Source of all values: a machine-learned model estimating the named method's output, not calculations or measurements. Some random noise has been added.

In this work, the neutral-pair binding energy for the nearest-neighbour configuration of Pd at an interstitial site and a substitutional Co atom in silicon at the estimated HSE06 level is about 1.77 eV.
Turning to Ge containing an interstitial Zr atom and B substituting for Ge as nearest neighbours, the estimated HSE06 neutral-pair binding energy amounts to 1.3 eV.
For a vacancy decorated with two Ge and two C on adjacent substitutional sites in Si (remark: all defects neutral), the estimated HSE06 overall binding energy is about 1.9 eV.
This section concerns the nearest-neighbour configuration of substitutional S on the Si site and one As atom in place of a host Si atom in Si (Fd-3m), whose pair stabilization energy (energy saved by combining two neutral defects into a neutral complex) in estimated HSE06 is about 1.10 eV.
The estimated HSE06 total binding energy (energy released on assembling the neutral cluster from isolated neutral defects) for a monovacancy with two Zn and one Se substituted in its first shell in germanium is 4.0 eV.
The defect-pair binding energy that estimated HSE06 assigns to the first-neighbour pair formed by Na on the Si sublattice and Al on the Si sublattice in Si (Fd-3m) (remark: all defects neutral) is 1.42 eV.
For the defect-pair binding energy (all species neutral, positive for attraction) for one Mn atom in an interstitial position paired with the Ca-on-Si substitution at nearest-neighbour distance in SiGe (F-43m), the estimated HSE06 value is about 2.2 eV.
In the estimated HSE06 description of a cluster of four Sn substituted next to a vacancy in germanium after capturing the Ta interstitial (remark: all defects neutral), the binding energy of the added interstitial is 2.14 eV.
According to estimated HSE06, the interstitial-to-cluster binding energy for a vacant site bordered by one Sn in substitutional positions in Si with interstitial N attached (remark: all defects neutral) equals 3.27 eV.
Our estimated HSE06 estimate of the neutral-state binding energy for the nearest-neighbour configuration of a single Nb atom replacing Ge and substitutional Bi in Ge is 1.21 eV.
Question: For a single Sr atom replacing Ge in the first coordination shell of substitutional Co on the Si site in SiGe (F-43m), what is the defect binding energy (pair and separate parts all uncharged, positive means bound) in estimated HSE06? Answer: 2.1 eV.
Estimated HSE06 puts the incremental interstitial binding energy for Fe at an interstitial site held at the dopant-decorated vacancy PV in Si (Fd-3m) (remark: all defects neutral) at 4.14 eV.
The value we adopt for the estimated HSE06 cumulative binding energy of a complex of one vacancy and one In and three Be on adjoining lattice sites in Si (remark: all defects neutral) is about 5.65 eV.
For a single C interstitial adjacent to an interstitial Li atom in Si, estimated HSE06 gives the neutral complex binding energy as 1.3 eV.
The estimated HSE06 number for the pair binding strength (energy by which the neutral pair lies below its separate neutral constituents) of one Zn atom in place of a host Si atom and W at an interstitial site on neighbouring sites in Si is 2.4 eV.
Result for the vanadium interstitial directly beside an extra Fe atom between lattice sites in germanium, estimated HSE06 level, neutral-pair binding energy: 1.8 eV.
